Estimates from a network trained on simulations for known or invented materials (not first-principles results)

ML-r²SCAN run on DyTiRb (P42/mmc) finished: shear modulus = 9.6 GPa
ML-r²SCAN run on crystalline Ni₃Al–ZrO₂ interface (remark: a learned potential made the glass; this method failed a lab check) finished: metal gate effective work function = 4.25 eV
ML-r²SCAN run on Ta₂WMn (#129) finished: formation enthalpy = -0.03 eV atom⁻¹
ML-r²SCAN+rVV10 with HSE06 band edges run on P212121 BaSiO3(001) on P63/mmc K3Bi(0001) finished: ΔEv (BaSiO₃ relative to K₃Bi) = -3.98 eV
ML-r²SCAN and r²SCAN+rVV10 run on PuI4 (P1) finished: ion-clamped dielectric constant = 6.05
ML-r²SCAN run on a-Ta₂O₅–ZrO₂–SiO₂ (46 mol% Ta₂O₅, 42.3 mol% ZrO₂, 11.7 mol% SiO₂) (remark: a learned potential made the glass) finished: static dielectric constant = 17.9
ML-HSE06 run on RbInGe₄Se₆S₄ (#5) finished: estimated Eg = 2.87 eV
ML-r²SCAN+rVV10 with HSE06 band edges run on BaPd(010)/Bi₂O₃(101̄) stack (remark: this method failed a lab check) finished: Schottky barrier Φn = 0.58 eV
ML-r²SCAN run on NiSe (P42/mmc) finished: direction-averaged phonon thermal conductivity of the isotopically pure crystal at 300 K from the Boltzmann transport equation with r2SCAN = 18.3 W/(m·K)
ML-HSE06 + spin-orbit coupling run on GaN/Mg0.25Cd0.0625Zn0.6875O on ZnO(0001) (remark: this method failed a lab check) finished: ΔEc (Mg₀.₂₅Cd₀.₀₆₂₅Zn₀.₆₈₇₅O relative to GaN) = -0.16 eV
ML-r²SCAN+rVV10 with HSE06 band edges run on 1L SnS/RuO₂(110) interface (remark: this method failed a lab check) finished: Schottky barrier Φn = 1.25 eV
ML-r²SCAN+rVV10 with HSE06 band edges run on CdSbP (#5), S_P (remark: further charges may be stable) finished: (+1/0) thermodynamic transition level above the valence band edge = 0.69 eV
ML-r²SCAN+rVV10 run on BiO₂(111̄)/TiGe₂(111) (remark: this method failed a lab check) finished: W_sep = 2.45 J m-2
ML-r²SCAN with HSE06 band edges run on HfPt₃–Ge(111) interface (remark: this method failed a lab check) finished: Schottky barrier Φn = 0.66 eV
ML-PBEsol + spin-orbit coupling run on Bi3Te4 (R-3m) finished: resistivity ρ at 300 K = 69 μΩ cm
ML-r²SCAN+rVV10 run on Mg₃Pd₂Ag₂(001) surface (#12) finished: surface energy per unit area = 1.28 J m-2
ML-r²SCANh run on Mg₈Ga₁₆Si₇CAs₃₂ (#121) finished: estimated Eg = 1.57 eV
ML-r²SCAN run on MgSc12Co3Pd3 (Pmm2) finished: shear modulus = 24.1 GPa
ML-r²SCAN+rVV10 with HSE06 band edges run on V(110) coating on Y₂O₃(110) finished: Schottky barrier Φn = 1.32 eV
ML-r²SCAN+rVV10 run on Zr2VGeP14Pt6 (Fm-3m) finished: estimated Eg = 0.00 eV
ML-r²SCAN+U run on SmCrCoNi₂O₇ (#1), for T = 300 K finished: monoisotopic lattice thermal conductivity = 7.0 W/(m·K)
ML-r²SCAN+rVV10 run on AgSnSb2Te4 (P2/m), Sn and Ag on each other's sites, charge: 0 finished: total energy change on exchanging the positions of two nearby atoms = 0.02 eV
ML-r²SCAN+rVV10 run on a-GeO₂–SrO–Al₂O₃ (56.5 mol% GeO₂, 38.7 mol% SrO, 4.7 mol% Al₂O₃) (remark: a learned potential made the glass) finished: E-modulus = 63 GPa
ML-r²SCAN+rVV10 run on MoO₃ bilayer (remark: this method failed a lab check) finished: work of separation W_sep = 0.381 J m-2
ML-r²SCAN run on Hf₃CoSb₂Te₁₄ (#194) finished: bulk elastic modulus = 22.8 GPa
ML-r²SCAN+rVV10 run on a-In₂O₃–ZnO–HfO₂ (62.6 mol% In₂O₃, 30.9 mol% ZnO, 6.5 mol% HfO₂) (remark: a learned potential made the glass) finished: mass density (ρ) = 6.85 g/cm3
ML-r²SCAN+U run on Sr₄CuTa₂O₁₂ (#166) finished: ħω_p = 1.21 eV
ML-r²SCAN run on Y₇Pd₂Pt₂ (#44) finished: shear modulus = 20.8 GPa
ML-r²SCAN run on TiPtCu(0001) surface (#194) finished: surface energy per unit area = 1.73 J m-2
ML-r²SCAN run on Cu(Te) alloy at 550 K finished: GB segregation free energy = -0.95 eV
ML-r²SCAN run on BaRuIrSi₂(103) surface (#119) finished: surface energy per unit area = 1.35 J m-2
ML-r²SCAN with HSE06 band edges run on VIr3 on O-terminated diamond(110) (remark: this method failed a lab check) finished: Schottky barrier Φn = 3.52 eV